Throughout this document, values are a machine-learned model's estimates of what the named functional would produce, not calculations or measurements. Some random noise has been added.

Within ML-predicted HSE06, the incremental binding energy (separate cluster and interstitial minus the combined complex, all neutral) for the vanadium interstitial bound to a vacant site bordered by four Sn in substitutional positions in Si comes to about 1.9 eV.
For the S interstitial trapped by a monovacancy with three P substituted in its first shell in diamond-cubic Ge (Fd-3m) (remark: all defects neutral), the ML-predicted HSE06 interstitial-to-cluster binding energy is 1.9 eV.
Method: ML-predicted HSE06; property: pair binding energy for neutral defects (energy released on pairing); structure: S on Ge's site next to Sn on Ge's site in diamond-cubic Ge (Fd-3m); value: 0.7 eV.
ML-predicted HSE06 puts the trap binding energy (last interstitial only, all species neutral, positive if trapped) for the defect in diamond-cubic Ge made by adding an extra Ta atom between lattice sites to the CV cluster at 5.1 eV.
